# Surrogate-model predictions for materials that may not exist

Calculations on Ce2ZrFe3Ge3 in Pnma, no. 62 with ML-r2SCAN yield a bulk elastic modulus of 91 GPa. Calculations on ZrSc8NbAg2 in Pmma, no. 51 with ML-r2SCAN yield a bulk elastic modulus of 72 GPa. With ML-r2SCAN+rVV10, we obtain for BaAg in P63/mmc, no. 194 a bulk elastic modulus of 19.3 GPa. With ML-r2SCAN, we obtain for La8Rh2CrSi9O36 in P1 a bulk elastic modulus of 97 GPa. With ML-r2SCAN, we obtain for Ni8GaSi2 in R-3c, no. 167 a bulk elastic modulus of 210 GPa. With ML-r2SCAN, we obtain for Ca4Nb2Si2Ni2O15 in C2/c a bulk elastic modulus of 134 GPa. With ML-r2SCAN, we obtain for Nb3Mo2TcAl2 in P42/mmc a bulk elastic modulus of 206 GPa. Calculations on Hg2Zn2Te3Se in C2, no. 5 with ML-r2SCAN yield a bulk elastic modulus of 47.4 GPa.